# Machine-learning estimates for known or invented materials

Calculations on LiZrTe (space group P4/nmm) with ML-r2SCAN meta-GGA yield a B0 of 50 GPa.
With ML-r2SCAN meta-GGA, we obtain for a (0001) slab of BaMg7Al12O24Se2 (space group R3m) a specific surface energy of 1.2 J m⁻².
With ML-r2SCAN+rVV10, we obtain for P42/m PdS(110) on Fm-3m Pt(110) (remark: this method failed a lab check) a work of separation per unit area of 2.5 J m⁻².
Calculations on a (110) slab of Ca3Au5 (space group Cmcm) with ML-r2SCAN meta-GGA yield a specific surface energy of 0.8 J m⁻².
Calculations on the Nb3Sb–3C-SiC(100) interface with ML-r2SCAN with HSE06 band edges (remark: this method failed a lab check) yield a Schottky barrier height for electrons of 0.4 eV.
With ML-r2SCAN meta-GGA, we obtain for a-Sb27Se23S50 (remark: a learned potential made the glass) a zero-frequency dielectric constant of 17.
Calculations on Mo(110) grown on ScAl3N4(010) [wurtzite (11-20)] with ML-r2SCAN+rVV10 (remark: this method failed a lab check) yield a work of separation per unit area of 2.5 J m⁻².
With ML-HSE06 hybrid DFT, we obtain for N substituting for O (N_O) in BaSr2O3 (space group P-3m1) (remark: further charges may be stable) a transition level ε(-/0) measured from the VBM of 2.5 eV.
With ML-r2SCAN meta-GGA, we obtain for Fe2MgTe (space group Fm-3m) a shear modulus G of 39 GPa.
Calculations on a neutral O vacancy in Rb12CaZnO8 (space group P1) (O-rich) with ML-r2SCAN meta-GGA yield an energy of formation of 3.6 eV.
With ML-r2SCAN meta-GGA, we obtain for SrCa5S6 (space group C2/m) a B0 of 60 GPa.
Calculations on the Ag(001)/B-terminated aluminium diboride-structured ScB2(0001) interface with ML-r2SCAN+rVV10 (remark: this method failed a lab check) yield an interface separation energy of 2.9 J m⁻².